| compound | space group | method | result |
|---|---|---|---|
| cubic CaF2(111)/thortveitite-type In2Si2O7(010) heterostructure | - | ML-r2SCAN+rVV10 with HSE06 band edges | conduction band offset ΔEc (positive if lower in In2Si2O7) 2.56 eV |
| Au2CuIn2Pd12Pt11 | P2, monoclinic | ML-r2SCAN | cohesive energy per atom 4.74 eV per atom |